Estimates from a network trained on simulations (not simulated directly):

Within ML-HSE06, a $\mathrm{Sc_{Mg}}$ center in MgO (remark: further charges may be stable) is found to have a transition level ε(1+/0) measured from the VBM of 6.15 eV.